Machine-learning estimates, not calculations

According to ML-r2SCAN+rVV10, hexagonal WC (10-10) grown on cubic GeTe (110) (remark: this method failed a lab check: work of separation) has a work of separation per unit area of 1.33 J/m^2.

At the ML-r2SCAN+rVV10 level, cubic FeNi₃ (100) grown on tetragonal Cu₂CdSnS₄ (001) (remark: this method failed a lab check: work of separation) shows a work of separation per unit area of 2.66 J/m^2.

At the ML-r2SCAN+rVV10 level, trigonal Hf₂N₂S (0001) grown on tetragonal MgGeAs₂ (100) shows a work of separation per unit area of 0.93 J/m^2.

At the ML-r2SCAN+rVV10 level, cubic ScAl₃ (110) grown on tetragonal Bi₂O₂Se (103) (remark: this method failed a lab check: work of separation) shows a work of separation per unit area of 2.16 J/m^2.

At the ML-r2SCAN+rVV10 level, cubic CoSi (110) grown on cubic Nb₃Te (110) shows a work of separation per unit area of 4.97 J/m^2.

At the ML-r2SCAN+rVV10 level, hexagonal PbI₂ (0001) grown on cubic BaS (100) shows a work of separation per unit area of 0.25 J/m^2.

According to ML-r2SCAN+rVV10, Ca (111) on top of Al₂O₃ (11−20) (corundum type) (remark: this method failed a lab check: a work of adhesion's change between two substrates) has an interface separation energy of 1.44 J/m^2.

According to ML-r2SCAN+rVV10, hexagonal SrPd₅ (10-10) grown on cubic ZrN (100) has a work of separation per unit area of 3.02 J/m^2.

According to ML-r2SCAN+rVV10, Cmcm ScSi(010) on Fd-3m YPt2(100) has a work of separation per unit area of 2.88 J/m^2.

At the ML-r2SCAN+rVV10 level, monoclinic Co₂Al₉ (001) grown on orthorhombic BaCeO₃ (001) (remark: this method failed a lab check: work of separation) shows a work of separation per unit area of 1.67 J/m^2.

According to ML-r2SCAN+rVV10, CuPd (110) on top of Mg-ended cubic perovskite-structured KMgF₃ (001) (remark: this method failed a lab check: a work of adhesion's change between two substrates) has an interface separation energy of 0.6 J/m^2.

At the ML-r2SCAN+rVV10 level, hexagonal MgMoN₂ (10-10) grown on cubic Cu₂O (111) shows a work of separation per unit area of 1.61 J/m^2.

At the ML-r2SCAN+rVV10 level, hexagonal NbB₂ (10-11) grown on rhombohedral ZnGeO₃ (0001) (remark: this method failed a lab check: work of separation) shows a work of separation per unit area of 1.13 J/m^2.

At the ML-r2SCAN+rVV10 level, I4/mmm TiH2(101) on P-3m1 CaCd2P2(10-11) (remark: this method failed a lab check: work of separation) shows a work of separation per unit area of 0.86 J/m^2.

At the ML-r2SCAN+rVV10 level, cubic TiRu (100) grown on hexagonal NbN (10-11) shows a work of separation per unit area of 4.22 J/m^2.

According to ML-r2SCAN+rVV10, cubic MgAg (100) grown on cubic YB₆ (110) has a work of separation per unit area of 2.22 J/m^2.

At the ML-r2SCAN+rVV10 level, hexagonal Hf (10-10) grown on orthorhombic SrCaSi (001) (remark: this method failed a lab check: work of separation) shows a work of separation per unit area of 1.75 J/m^2.

According to ML-r2SCAN+rVV10, rhombohedral Ba₂PCl (01-12) grown on trigonal La₂O₃ (01-11) has a work of separation per unit area of 0.33 J/m^2.

According to ML-r2SCAN+rVV10, cubic LaMg (110) grown on cubic Ta (110) has a work of separation per unit area of 2.61 J/m^2.

According to ML-r2SCAN+rVV10, CuPd (110) on top of rock salt-structured ZrC (110) (remark: this method has passed no lab check, and failed one on pairs that react) has an interface separation energy of 3.93 J/m^2.

At the ML-r2SCAN+rVV10 level, orthorhombic ZrGe₂ (010) grown on orthorhombic Pb₂OClF (010) (remark: this method failed a lab check: work of separation) shows a work of separation per unit area of 0.89 J/m^2.

At the ML-r2SCAN+rVV10 level, hexagonal Zn (0001) grown on tetragonal V₅Si₃ (100) shows a work of separation per unit area of 3.2 J/m^2.

According to ML-r2SCAN+rVV10, P63/mmc Ti(0001) on R-3m B6As(0001) (remark: this method failed a lab check: work of separation) has a work of separation per unit area of 5.2 J/m^2.

According to ML-r2SCAN+rVV10, hexagonal Cr₂AlC (10-10) grown on rhombohedral NiS (11-20) has a work of separation per unit area of 1.7 J/m^2.

According to ML-r2SCAN+rVV10, tetragonal NbGa₃ (101) grown on cubic Ar (111) (remark: this method failed a lab check: work of separation) has a work of separation per unit area of 0.17 J/m^2.

At the ML-r2SCAN+rVV10 level, orthorhombic W₂C (111) grown on orthorhombic BaCu₄S₃ (021) (remark: this method failed a lab check: work of separation) shows a work of separation per unit area of 2.65 J/m^2.

At the ML-r2SCAN+rVV10 level, Fd-3m Ca2Ta2O7(110) on F-43m CdSe(110) shows a work of separation per unit area of 0.42 J/m^2.

At the ML-r2SCAN+rVV10 level, tetragonal Nb₃Si₂ (100) grown on hexagonal Nb₃Se₄ (10-10) shows a work of separation per unit area of 2.59 J/m^2.

At the ML-r2SCAN+rVV10 level, tetragonal Ni₂B (110) grown on cubic Nb (110) shows a work of separation per unit area of 4.58 J/m^2.

According to ML-r2SCAN+rVV10, hexagonal Er (0001) grown on orthorhombic Al₂TiO₅ (010) (remark: this method failed a lab check: work of separation) has a work of separation per unit area of 2.33 J/m^2.

According to ML-r2SCAN+rVV10, trigonal BaZnO₂ (10-10) grown on TiO₂ (110) (P4₂/mnm) has a work of separation per unit area of 2.05 J/m^2.

According to ML-r2SCAN+rVV10, cubic NiAl (110) grown on tetragonal BaNb₇O₉ (001) has a work of separation per unit area of 1.4 J/m^2.